amorphous Ge85H15 oxynitride with 52% N
functional: ML-r2SCAN with HSE06's shift
remark: a learned potential made the glass; this method failed a lab check
estimated Tauc gap: 3.4 eV

a-Sc18.1Bi11.1Nb7.7O63.1
functional: ML-r2SCAN with HSE06's shift
remark: a learned potential made the glass; this method failed a lab check
estimated Tauc gap: 3.8 eV

amorphous Si68Na21Mo11 oxide
functional: ML-r2SCAN with HSE06's shift
remark: a learned potential made the glass; this method failed a lab check
estimated Tauc gap: 4.6 eV

a-Al28.8Zr4.4W3.7O63.1
functional: ML-r2SCAN with HSE06's shift
remark: a learned potential made the glass; this method failed a lab check
estimated Tauc gap: 4.5 eV

a-Al40Zr3.5O35.6N20.9
functional: ML-r2SCAN with HSE06's shift
remark: a learned potential made the glass; this method failed a lab check
estimated Tauc gap: 4.2 eV

amorphous Ga85Sn6In4W5 oxide
functional: ML-r2SCAN with HSE06's shift
remark: a learned potential made the glass; this method failed a lab check
estimated Tauc gap: 3.5 eV

a-Si28.6Sr11.7O41.2N18.5
functional: ML-r2SCAN with HSE06's shift
remark: a learned potential made the glass; this method failed a lab check
estimated Tauc gap: 5.2 eV

a-Si25.5Ca15.6O43.6N15.3
functional: ML-r2SCAN with HSE06's shift
remark: a learned potential made the glass; this method failed a lab check
estimated Tauc gap: 5.4 eV

amorphous arsenic-selenium (52 at.% As and 48 at.% Se)
functional: ML-r2SCAN with HSE06's shift
remark: a learned potential made the glass; this method failed a lab check
estimated Tauc gap: 1.4 eV

a-Al17.3Hf14.5B8.5O43.6N16.1
functional: ML-r2SCAN with HSE06's shift
remark: a learned potential made the glass; this method failed a lab check
estimated Tauc gap: 4.3 eV

a-Mg13.3Zr11.7Al7.7La7.7O59.7
functional: ML-r2SCAN with HSE06's shift
remark: a learned potential made the glass; this method failed a lab check
estimated Tauc gap: 5.4 eV

amorphous Si97Se3 oxide
functional: ML-r2SCAN with HSE06's shift
remark: a learned potential made the glass; this method failed a lab check
estimated Tauc gap: 7.4 eV